Approximate values from a learned model (not first-principles results):

RaSr2TiO5 (Immm), (011) surface, from the bulk band edges; ML-HSE06; IP 4.28 eV
NiZr3O7(001) slab (P21/m), from the bulk band edges; ML-r²SCAN; IP 6.49 eV
BiScS3(210) slab (Pnma), from the bulk band edges; ML-HSE06; IP 6.33 eV
Cs2HfTe3 (C2/m), (100) surface, from the bulk band edges; ML-r²SCAN+rVV10; IP 2.51 eV